Surrogate-model predictions

BaSnF6 (11-20) covered by Pt2Te3 (0001) | ML-predicted r2SCAN+rVV10 (remark: this method failed a lab check: work of separation) | work per unit area to separate the interface into two free surfaces 0.3 J/m^2
LaSeF (10-10) covered by Ru (10-10) | ML-predicted r2SCAN+rVV10 (remark: this method failed a lab check: work of separation) | work per unit area to separate the interface into two free surfaces 0.8 J/m^2
Sb2AsS2 (20-1) covered by Ag (111) | ML-predicted r2SCAN+rVV10 (remark: this method failed a lab check: work of separation) | work per unit area to separate the interface into two free surfaces 0.9 J/m^2
CaZrO3 (010) covered by Li (110) | ML-predicted r2SCAN+rVV10 (remark: this method failed a lab check: work of separation) | work per unit area to separate the interface into two free surfaces 1.1 J/m^2